Predictions of a model fitted to DFT for possibly hypothetical materials (not first-principles results)

ML-r2SCAN+rVV10 run on amorphous Te0.64S0.26Ge0.06Si0.04 (remark: a learned potential made the glass) finished: E = 18 GPa
ML-HSE06 hybrid DFT run on orthorhombic NaGaH4 (space group Pnma) finished: predicted E_gap = 6.1 eV
ML-PBEsol+U run on pyrochlore Y2Mn2O7 (remark: without LO-TO splitting) finished: highest Γ-point phonon frequency = 688 1/cm
ML-r2SCAN+rVV10 run on monoclinic CsRbCuAs (space group P2_1/m), (012) face, from the bulk band edges finished: IP = 2.0 eV
ML-r2SCAN+rVV10 run on I4_1/amd ZrSiO4 (110) on I4/mcm W5Si3 (100) (remark: this method failed a lab check) finished: work of interfacial separation = 1.2 J/m2
ML-r2SCAN+rVV10 run on monolayer α-In2Se3 (octahedral In down) on Cd(0001) finished: work of adhesion W_adh for rigid separation = 0.6 J/m2
ML-r2SCAN meta-GGA run on hexagonal TaPdNb (space group P-62m) finished: intrinsic resistivity at 300 K = 48 micro-ohm cm
ML-r2SCAN meta-GGA run on Rh2TaAu (space group I4/mmm), (110) surface finished: surface energy σ = 2.2 J/m2